Output of a DFT surrogate for materials that may not exist (not first-principles results)

Sr3V2O8 (R-3m), neutral vanadium vacancy, vanadium chemical potential at its upper limit / ML-DFT-r2SCAN / formation enthalpy 13.08 eV
Ru5Ir3 (Pmm2), neutral Ir vacancy, iridium chemical potential at its upper limit / ML-DFT-r2SCAN / formation enthalpy 2.27 eV
CaZr20Th6N27 (Fm-3m), neutral N vacancy, N-rich / ML-DFT-PBEsol / formation enthalpy 2.31 eV
Lu2Sn2O7 (P41212), neutral Sn vacancy, Sn-rich / ML-DFT-r2SCAN / formation enthalpy 9.90 eV
Cs8PdI6 (Fm-3m), neutral I vacancy, iodine chemical potential at its upper limit / ML-r2SCAN+rVV10 / formation enthalpy 3.57 eV
SiP2O7 (P2_1), neutral Si vacancy, silicon chemical potential at its upper limit / ML-r2SCAN+rVV10 / formation enthalpy 15.65 eV
CaNb2S4 (Pbcm), neutral Nb vacancy, niobium chemical potential at its upper limit / ML-r2SCAN+rVV10 / formation enthalpy 4.55 eV
Rh2HfSb (P6_3/mmc), neutral Rh vacancy, rhodium chemical potential at its upper limit / ML-DFT-r2SCAN / formation enthalpy 1.22 eV
SrAg2GeSe4 (I-4), neutral Se vacancy, selenium chemical potential at its upper limit / ML-r2SCAN+rVV10 / formation enthalpy 1.64 eV
ScNiZn2 (Cmcm), neutral Zn vacancy, zinc chemical potential at its upper limit / ML-DFT-r2SCAN / formation enthalpy 1.56 eV
Na7ScHf2N6 (P-31m), neutral N vacancy, nitrogen chemical potential at its upper limit / ML-DFT-r2SCAN / formation enthalpy 2.65 eV
Ba2Zn12Sn7 (I4/mmm), neutral Ba vacancy, Ba-rich / ML-DFT-r2SCAN / formation enthalpy 2.86 eV
CaMo3F20 (P-1), neutral F vacancy, fluorine chemical potential at its upper limit / ML-r2SCAN+U / formation enthalpy 2.70 eV
Mn7In (Im-3m), neutral In vacancy, indium chemical potential at its upper limit / ML-DFT-r2SCAN / formation enthalpy 1.74 eV
InTi4Te8 (R-3m), neutral Te vacancy, Te-rich / ML-r2SCAN+rVV10 / formation enthalpy 2.30 eV
LaYAgSn (F-43m), neutral Sn vacancy, Sn-rich / ML-DFT-r2SCAN / formation enthalpy 2.68 eV
In2Ta2O5 (P2_1/c), neutral O vacancy, oxygen chemical potential at its upper limit / ML-DFT-r2SCAN / formation enthalpy 5.18 eV
NaBaUN3 (C2/c), neutral N vacancy, nitrogen chemical potential at its upper limit / ML-DFT-r2SCAN / formation enthalpy 2.42 eV
Sc4AlN3 (P6_3/mmc), neutral N vacancy, nitrogen chemical potential at its upper limit / ML-DFT-r2SCAN / formation enthalpy 4.76 eV
MnZrO3 (R3c), neutral O vacancy, oxygen chemical potential at its upper limit / ML-r2SCAN+U / formation enthalpy 6.56 eV
Ta3PdCu (I4mm), neutral Ta vacancy, tantalum chemical potential at its upper limit / ML-DFT-r2SCAN / formation enthalpy 2.89 eV
Ca2SnS4 (I-42d), neutral S vacancy, sulfur chemical potential at its upper limit / ML-r2SCAN+rVV10 / formation enthalpy 1.61 eV
As8Ru3Rh15 (R-3), neutral As vacancy, arsenic chemical potential at its upper limit / ML-DFT-r2SCAN / formation enthalpy 3.22 eV
CuFeIr3Mn (P-6), neutral Fe vacancy, Fe-rich / ML-DFT-r2SCAN / formation enthalpy 2.15 eV